Task: estimate the ML-r2SCAN result for (C,Rb)O_x-inserted amorphous SiO2/HfO2 (inserted cations: 75% C, 25% Rb) (remark: a learned potential made the glass; this method failed a lab check; the HfO2 is largely crystalline).
Answer: threshold shift -1.26 V

Task: estimate the ML-HSE06 result for Ba2UVO6 (space group No. 166).
Answer: predicted band gap 2.2 eV

Q: What does ML-r2SCAN+rVV10 give for Ag40Sb37Te23 glass (at.%) (remark: a learned potential made the glass)?
A: The Young's modulus is 37 GPa.

Q: What does ML-r2SCAN give for ScSi on GaN(10-10)?
A: The interface energy is 0.5 J/m².

Q: What does ML-r2SCAN+rVV10 give for SiO2–Al2O3–TiO2–Y2O3 glass (62.7 mol% SiO2, 12.4 mol% Al2O3, 18.9 mol% TiO2, 5.9 mol% Y2O3) (remark: a learned potential made the glass)?
A: The density is 2.9 g/cm³.

Task: estimate the ML-r2SCAN with HSE06 band edges result for the Al_Ge defect in Ag2GeO3 (silver metagermanate) (space group No. 19) (remark: further charges may be stable).
Answer: transition level above valence band (0/-1) 0.5 eV

Q: What does an ML model of a dielectric-dependent hybrid + spin-orbit coupling give for a β-Al0.75Ga1.25O3/β-Al1.5In0.25Ga0.25O3 heterostructure, strained to β-Al0.25Ga1.75O3 (−201) (remark: this method failed a lab check)?
A: The hole barrier from the first layer into the second is 0.1 eV.

Q: What does ML-rev-vdW-DF2 give for NiSe (nickel(II) selenide) (space group No. 59)?
A: The energy of formation is -0.3 eV/atom.

Task: estimate the ML-HSE06 result for Sr4TlFeF14 (space group P-1).
Answer: electronic permittivity 2.4

Task: estimate the ML-QSGW result for Li5BS4 (space group No. 14).
Answer: predicted band gap 6.0 eV

Task: estimate the ML-HSE06 result for KSF3 (space group Pnma).
Answer: predicted band gap 5.3 eV

Task: estimate the ML-r2SCAN+rVV10 with HSE06 band edges result for tetragonal zirconia(100)/SmSI(0001) (remark: 4f levels left out).
Answer: valence offset (film less substrate) 0.0 eV

Task: estimate the ML model of a learned potential result for Al2O3–SiO2–SrO–Ta2O5 glass (25.7 mol% Al2O3, 32.4 mol% SiO2, 32.4 mol% SrO, 9.5 mol% Ta2O5).
Answer: density 4.0 g/cm³

Q: What does ML-RPBE give for the (310) facet of MgCo5Ga4 (space group No. 123)?
A: The adsorption energy of N by RPBE is -0.7 eV.

Task: estimate the ML-r2SCAN result for (Ti,U)O_x-inserted amorphous SiO2/HfO2 (inserted cations: 50% Ti, 50% U) (remark: a learned potential made the glass; this method failed a lab check; the HfO2 is largely crystalline).
Answer: threshold shift -0.21 V

Q: What does ML-r2SCAN give for YTiO3 (space group P21)?
A: The mean lattice thermal conductivity with one isotope of each element at 300 K by the Boltzmann equation in r2SCAN is 5 W/(m K).